- monoclinic W2SeO3 (Pm, #6): ML-r2SCAN+rVV10 and r2SCAN highest longitudinal piezoelectric constant e 0.4 C/m²
- triclinic hafnium germanate (P1, #1): ML-r2SCAN highest longitudinal piezoelectric constant e 0.8 C/m²
- tetragonal MgZnGeS4 (I-4, #82): ML-r2SCAN+rVV10 and r2SCAN highest longitudinal piezoelectric constant e 0.2 C/m²
- orthorhombic SrZnTe2O7 (Ama2, #40): ML-r2SCAN and HSE06 highest longitudinal piezoelectric constant e 0.4 C/m²
- tetragonal K2Pm2SiGeSe8 (P-4m2, #115): ML-r2SCAN+rVV10 and r2SCAN highest longitudinal piezoelectric constant e 0.5 C/m²
- tetragonal SrBaTi2N4 (P4mm, #99): ML-r2SCAN highest longitudinal piezoelectric constant e 1.0 C/m²
- NiTa3(PO4)6 (P1): ML-r2SCAN+U and HSE06 highest longitudinal piezoelectric constant e 0.4 C/m²
- triclinic Ti11VO24 (P1, #1): ML-r2SCAN+U and HSE06 highest longitudinal piezoelectric constant e 1.0 C/m²
- cubic Mg8SbAs7 (F-43m, #216): ML-r2SCAN highest longitudinal piezoelectric constant e 0.1 C/m²
- triclinic BiP2S4 (P1, #1): ML-r2SCAN+rVV10 and r2SCAN highest longitudinal piezoelectric constant e 1.8 C/m²
- rhombohedral Ba3Yb4O9 (R32, #155): ML-r2SCAN highest longitudinal piezoelectric constant e 0.1 C/m²
- tetragonal La3ZrPaBi6O18 (I-42m, #121): ML-r2SCAN highest longitudinal piezoelectric constant e 1.7 C/m²
- SrBaZnN2 (I4mm): ML-r2SCAN highest longitudinal piezoelectric constant e 0.4 C/m²
- tetragonal BaAl2Se4 (I-4, #82): ML-r2SCAN+rVV10 and r2SCAN highest longitudinal piezoelectric constant e 0.3 C/m²
- monoclinic MgCd4InGaTe8 (Cc, #9): ML-r2SCAN+rVV10 and r2SCAN highest longitudinal piezoelectric constant e 0.1 C/m²
- RbZn4Sb3O12 (P31m): ML-r2SCAN highest longitudinal piezoelectric constant e 0.3 C/m²